Rough figures, taken from calculations and perturbed at random

{"formula": "α-Al2O3", "case": "Ca_Al-Cu_i pair", "xc": "approximate HSE06", "remark": "Ca_Al–Cu_i(+3) may not be converged", "(+3/+2) level measured from the valence band maximum [eV]": 0.09}
{"formula": "polar orthorhombic HfO2", "case": "N_O-Ta_Hf complex", "xc": "approximate HSE06", "remark": "some electrons of N_O–Ta_Hf(-6) may be the host's own; N_O–Ta_Hf(-6) may not be converged; some electrons of N_O–Ta_Hf(-8) may be the host's own; N_O–Ta_Hf(-8) may not be converged", "position of the -6/-8 level above the VBM [eV]": 6.18}